Calculated results with some random noise added

{"compound": "4H-SiC", "space_group": "P63mc", "system": "Mg on Si's site", "method": "approximate HSE06", "transition level below conduction band (+1/0) [eV]": 2.8}
{"compound": "alpha-quartz SiO2", "space_group": "P3221", "system": "C on O's site next to Zr on Si's site", "method": "approximate HSE06", "remark": "C_O–Zr_Si(+3) has rearranged away from the named sites; C_O–Zr_Si(+3) may not be converged; C_O–Zr_Si(+2) may not be converged", "transition level below conduction band (+3/+2) [eV]": 7.04}
{"compound": "ZB gallium monoarsenide", "system": "arsenic-on-gallium antisite defect complexed with a tin dopant on a gallium site (As(Ga)–Sn(Ga))", "method": "approximate HSE06", "transition level below conduction band (+1/0) [eV]": -0.01}
{"compound": "indium gallium zinc oxide", "space_group": "#10", "system": "lithium dopant on a zinc site complexed with a magnesium dopant on a zinc site (Li(Zn)–Mg(Zn)), ordered alloy structure", "method": "approximate HSE06", "transition level below conduction band (+1/0) [eV]": 3.27}
{"compound": "hexagonal La2O3", "space_group": "P-3m1", "system": "C on La's site", "method": "approximate HSE06", "remark": "a lower state of C_La(+2) may be missing; C_La can rearrange into a lower defect", "transition level below conduction band (+2/+1) [eV]": 4.6}
{"compound": "sapphire (aluminum(III) oxide)", "system": "carbon dopant on an oxygen site complexed with a silicon dopant on an aluminum site (C(O)–Si(Al))", "method": "approximate HSE06", "transition level below conduction band (-1/-3) [eV]": 0.65}
{"compound": "c-diindium trioxide", "system": "gallium dopant on an indium site complexed with fluorine in an interstitial position (Ga(In)–Fᵢ)", "method": "approximate HSE06", "remark": "Ga_In–F_i(+2) can rearrange into a lower defect; Ga_In–F_i(+1) can rearrange into a lower defect; Ga_In–F_i(+1) is lower with its parts further apart; Ga_In–F_i can rearrange into a lower defect", "transition level below conduction band (+2/+1) [eV]": 2.41}
{"compound": "cubic boron nitride", "system": "sulfur dopant on a nitrogen site complexed with a nitrogen vacancy (S(N)–V(N))", "method": "approximate HSE06", "remark": "S_N–v_N can rearrange into a lower defect", "transition level below conduction band (+2/+1) [eV]": 2.56}